La₂GaAlO₆ in P2₁/c, no. 14
functional: ML-HSE06+D3
predicted bandgap energy: 5.9 eV

Hg₂SI₂ in P2₁3, no. 198
functional: ML-HSE06
predicted bandgap energy: 2.6 eV

SrSb in P-62m
functional: ML-HSE06
predicted bandgap energy: 0.3 eV

Ag₂ZrTeO₆ in Pm, no. 6
functional: ML-HSE06
predicted bandgap energy: 2.6 eV

Fr2RbCeF6 in Fm-3m
functional: ML-HSE06
predicted bandgap energy: 3.5 eV

SnPF in Pnma, no. 62
functional: ML-HSE06+D3
predicted bandgap energy: 1.7 eV

GaCCl6F in P-1
functional: ML-HSE06
predicted bandgap energy: 5.5 eV

Sc3N2S in P63/mmc
functional: ML-HSE06
predicted bandgap energy: 0.0 eV

AlGa₂O₂(PO₄) in C2/c, no. 15
functional: ML-HSE06
predicted bandgap energy: 4.6 eV

Cs₂ErInBr₂Cl₄ in P4/mnc, no. 128
functional: ML-HSE06
remark: 4f levels left out
predicted bandgap energy: 3.8 eV

Rb₅In₃Ga₂Sb₂₀ in F-43m, no. 216
functional: ML-HSE06
predicted bandgap energy: 0.7 eV

Sn2SSe3 in Pmn21
functional: ML-HSE06
predicted bandgap energy: 1.2 eV

CsScC₄O₄ in I-4, no. 82
functional: ML-HSE06
predicted bandgap energy: 4.2 eV

Pr₂OCl₃ in Immm, no. 71
functional: ML-DD-r2SCANH with spin-orbit coupling
remark: 4f levels left out
predicted bandgap energy: 2.2 eV

Rb2MgPtS4 in P2/c
functional: ML-HSE06
predicted bandgap energy: 2.2 eV

CuPtF₆ in P-1, no. 2
functional: ML-HSE06
predicted bandgap energy: 3.4 eV